Please note that all values here are machine-learned estimates of the indicated method's results, not actual calculations or measurements. Some random noise has been added.

In this work, the segregation energy (negative when the best interface site is more stable than a site inside the semiconductor) for substitutional beryllium on the Ge site in the interfacial region of amorphous AlLaO$_3$/Ge(100) (remark: an idealized interface; a learned potential made the glass) at the ML-r²SCAN level is -2.2 eV.
In the case of an extra zinc atom between lattice sites sitting between the Gd film and the SiGe(100) surface (remark: an idealized interface), the best-site segregation energy (interface minus semiconductor interior) from ML-r²SCAN is about -2.3 eV.
Going by ML-r²SCAN, the segregation energy (best interface site versus semiconductor bulk, negative values favour pile-up) for a substitutional aluminum atom at the BaSi$_6$ (relaxed from COD 8103027)/Si(100) interface (remark: an idealized interface) should be -1.2 eV.
For the VNi$_2$Ga/SiGe(110) heterointerface hosting the Bi_Si substitutional defect (remark: an idealized interface), ML-r²SCAN gives the interfacial dopant segregation energy as -0.59 eV.
In the ML-r²SCAN description of one oxygen atom in an interstitial position at the interface between TaAl$_3$ and Ge(110) (remark: an idealized interface), the segregation energy (energy change on moving the dopant from inside the semiconductor to its most stable interface site) is -3.82 eV.
